Values estimated by a neural network for materials that may not exist.

ML-HSE run on Tl8PoTe3At2Br6Cl16 [P1] finished: estimated band gap = 2.3 eV
ML-HSE run on C18H21N [P-1] finished: estimated band gap = 4.1 eV
ML-HSE run on Ca3Ac6Se14 [P2/c, No. 13] finished: estimated band gap = 1.0 eV
ML-HSE run on La2SnTe2 [P4/mbm, No. 127] finished: estimated band gap = 0.0 eV
ML-HSE run on BaSrCa5Bi2SiO6 [Fmm2] finished: estimated band gap = 1.7 eV
ML-HSE run on KMgHF2 [Pmma] finished: estimated band gap = 6.4 eV
ML-HSE run on Na2Pb3ThTe6 [C2/m, No. 12] finished: estimated band gap = 2.0 eV
ML-HSE run on Ti4Tc2MoO15 [Pbcn, No. 60] finished: estimated band gap = 1.9 eV
ML-HSE run on BaSr2SiO6 [Pbcn, No. 60] finished: estimated band gap = 5.6 eV
ML-HSE run on C16H20W6N6CuO22 [P-1, No. 2] finished: estimated band gap = 3.4 eV
ML-HSE06 with spin-orbit coupling run on Rb2PdO [Cmcm] finished: estimated band gap = 1.5 eV
ML-HSE run on Zn2HgF6 [P4/nbm, No. 125] finished: estimated band gap = 4.2 eV